In place of calculations or measurements, all entries below give a machine-learned model's estimate of what the named method would yield. Some random noise has been added.

Modelling the nearest-neighbour configuration of a substitutional B atom and one Ni atom in place of a host Si atom in Si (remark: all defects neutral) with ML-HSE06, one finds that the defect-pair binding energy is 0.2 eV.
Method: ML-HSE06; property: neutral-pair binding energy; structure: the Be-on-Ge substitution as a nearest neighbour of a single vanadium interstitial in germanium; value: 2.2 eV.
The ML-HSE06 result for the association energy (energy released on pairing, with all species neutral) of one F atom in an interstitial position in the first coordination shell of one C atom in an interstitial position in SiGe (F-43m) is 1.23 eV.
In ML-HSE06, the interstitial-to-cluster binding energy associated with an extra Cu atom between lattice sites held at a cluster of three Sn substituted next to a vacancy in silicon (remark: all defects neutral) is about 1.99 eV.
For the pair binding energy for the Ag interstitial next to the Ag_Ge substitutional defect in SiGe, ordered as zinc blende (the real alloy is random) (remark: all defects neutral), the ML-HSE06 value is about 1.6 eV.
For the interstitial-to-cluster binding energy of a monovacancy with four Si substituted in its first shell in Ge (Fd-3m) after capturing a single Nb interstitial (remark: all defects neutral), ML-HSE06 yields about 3.55 eV.
For interstitial Mn trapped by the dopant-decorated vacancy Sb2V in Ge (remark: all defects neutral), ML-HSE06 gives the stepwise interstitial binding energy as about 3.13 eV.
The table lists the ML-HSE06 pair binding energy (neutral charge states, negative if unbound) for the nearest-neighbour configuration of H at a site normally held by Ge and the Fe_i defect in SiGe (F-43m) as 3.9 eV.
Entry for F at an interstitial site trapped by a complex of one vacancy and one In on adjoining lattice sites in germanium: ML-HSE06 trap binding energy (last interstitial only, all species neutral, positive if trapped) = 2.0 eV.
For the pair dissociation energy (energy needed to split the neutral pair into isolated neutral defects) for a single Cd atom replacing Si paired with one Cu atom in an interstitial position at nearest-neighbour distance in Si, the ML-HSE06 value is 1.63 eV.
Next is Au substituting for Si directly beside an extra C atom between lattice sites in SiGe, ordered as zinc blende (the real alloy is random), where ML-HSE06 puts the neutral-pair binding energy (positive when the pair is more stable than its separate neutral parts) at 0.46 eV.
This section concerns a defect pair in SiGe, ordered as zinc blende (the real alloy is random) with the Ta interstitial next to B at a site normally held by Ge, whose neutral complex binding energy in ML-HSE06 is about 1.7 eV.
We consider the nearest-neighbour configuration of As at a site normally held by Si and one Nb atom in an interstitial position in SiGe (F-43m), for which the ML-HSE06 pair dissociation energy (energy needed to split the neutral pair into isolated neutral defects) is about 0.3 eV.
Question: For a vacancy with one B and three Al on neighbouring lattice sites in germanium, what is the total complex binding energy (summed formation energies of the neutral constituents minus that of the neutral cluster) in ML-HSE06? Answer: 1.6 eV.
For Si (Fd-3m) containing a single Nb interstitial attached to a single N4V defect, the ML-HSE06 sequential binding energy (energy with which the preformed neutral cluster holds one further neutral interstitial) is 0.4 eV.
We consider interstitial Hf adjacent to one Al atom in an interstitial position in Si, for which the ML-HSE06 binding energy (neutral pair relative to its separate neutral parts, positive if bound) is 1.3 eV.
According to ML-HSE06, the neutral-pair binding energy (positive when the pair is more stable than its separate neutral parts) for a substitutional Ga atom and Mn occupying one Ge site on neighbouring sites in germanium equals about 0.1 eV.
For a complex of substitutional Mo on the Ge site and one Mg atom in place of a host Ge atom at nearest-neighbour separation in germanium, the ML-HSE06 binding energy (energy released when two neutral defects form a neutral pair) is 1.4 eV.
